Rough figures, taken from calculations and perturbed at random

formula & space group & system & method & remark & result \\
\hline
gallium nitride (GaN) & - & complex formed by a carbon-on-nitrogen substitution and an indium-on-gallium substitution (CN–InGa) & approximate HSE06 & the host may rearrange around C_N(+3) & association energy (energy released on pairing) for C$_\text{N}^{3+}$ + In$_\text{Ga}^{0}$ -> (C$_\text{N}$–In$_\text{Ga}$)$^{3+}$ 0.89 eV \\
monoclinic gallium oxide & - & complex formed by a calcium-on-gallium substitution and an interstitial hydrogen atom (Ca$_\text{Ga}$–H$_\text{i}$) & approximate HSE06 & - & association energy (energy released on pairing) for Fermi energy at the conduction band edge 0.87 eV \\
hexagonal lanthanum oxide & P-3m1 & complex formed by a strontium-on-lanthanum substitution and a strontium-on-lanthanum substitution (SrLa–SrLa) & approximate HSE06 & the host may rearrange around Sr_La–Sr_La(+1); a lower state of Sr_La–Sr_La(+1) may be missing; the host may rearrange around Sr_La(+1) & association energy (energy released on pairing) for Sr$_\text{La}^{0}$ + Sr$_\text{La}^{1+}$ -> (Sr$_\text{La}$–Sr$_\text{La}$)$^{1+}$ 1.33 eV \\
zinc telluride (ZnTe) & - & zinc divacancy (VZn–VZn) & approximate HSE06 & v_Zn–v_Zn can rearrange into a lower defect & association energy (energy released on pairing) for V$_\text{Zn}^{2-}$ + V$_\text{Zn}^{2-}$ -> (V$_\text{Zn}$–V$_\text{Zn}$)$^{4-}$ -1.58 eV \\
zinc-blende silicon carbide & - & complex formed by a boron-on-carbon substitution and a vacancy on the silicon sublattice (BC–VSi) & approximate HSE06 & B_C–v_Si(0) can rearrange into a lower defect; v_Si can rearrange into a lower defect & association energy (energy released on pairing) for B$_\text{C}^{0}$ + V$_\text{Si}^{0}$ -> (B$_\text{C}$–V$_\text{Si}$)$^{0}$ 1.82 eV \\
zinc-blende CdTe & F-43m & interstitial H next to interstitial H & approximate HSE06 & - & association energy (energy released on pairing) for neutral defects 2.45 eV \\
cubic diamond (carbon) & - & complex formed by tin on a lattice site and an interstitial hydrogen atom (Sn$_\text{C}$–H$_\text{i}$) & approximate HSE06 & - & association energy (energy released on pairing) for Sn$_\text{C}^{0}$ + H$_\text{i}^{1-}$ -> (Sn$_\text{C}$–H$_\text{i}$)$^{1-}$ 0.23 eV \\
monoclinic hafnium oxide & P2$_1$/c & complex formed by a nitrogen-on-oxygen substitution and an interstitial hydrogen atom (N$_\text{O}$–H$_\text{i}$) & approximate HSE06 & - & association energy (energy released on pairing) for N$_\text{O}^{1+}$ + H$_\text{i}^{1+}$ -> (N$_\text{O}$–H$_\text{i}$)$^{2+}$ 0.71 eV \\
diamond cubic Si & Fd-3m & As on Si's site next to Pt on Si's site & approximate HSE06 & - & association energy (energy released on pairing) for As$_\text{Si}^{1+}$ + Pt$_\text{Si}^{0}$ -> (As$_\text{Si}$–Pt$_\text{Si}$)$^{1+}$ 0.31 eV \\
aluminum nitride (AlN) & - & complex formed by a silicon-on-aluminum substitution and a zinc-on-aluminum substitution (SiAl–ZnAl) & approximate HSE06 & - & association energy (energy released on pairing) for Si$_\text{Al}^{1+}$ + Zn$_\text{Al}^{0}$ -> (Si$_\text{Al}$–Zn$_\text{Al}$)$^{1+}$ -0.34 eV \\
bixbyite scandium oxide & - & complex formed by a silicon-on-scandium substitution and a vacancy on the oxygen sublattice (SiSc–VO) & approximate HSE06 & - & association energy (energy released on pairing) for Si$_\text{Sc}^{1+}$ + V$_\text{O}^{1+}$ -> (Si$_\text{Sc}$–V$_\text{O}$)$^{2+}$ 0.04 eV \\
fluorite calcium fluoride & - & complex formed by an yttrium-on-calcium substitution and a vacancy on the fluorine sublattice (YCa–VF) & approximate HSE06 & - & association energy (energy released on pairing) for Y$_\text{Ca}^{1+}$ + V$_\text{F}^{1-}$ -> (Y$_\text{Ca}$–V$_\text{F}$)$^{0}$ 1.06 eV \\